PbHfO4 [I41md]
functional: ML-r2SCAN with spin–orbit coupling
coefficient α of the linear-in-k spin splitting in the conduction band: 0.1066 eV Å